ML estimates for known or invented materials

Q: What does ML-r2SCAN give for Sn and Te on each other's sites in hexagonal La$_{2}$Te$_{6}$Sn$_{3}$ (#189) (charge: 0)?
A: The antisite pair formation energy (nearby sites) is 1.5 eV.

Task: estimate the ML-r2SCAN result for Te and Se on each other's sites in tetragonal ordered CaSe$_{0.2}$Te$_{0.8}$ (#138) (charge: 0).
Answer: antisite pair formation energy (nearby sites) -0.1 eV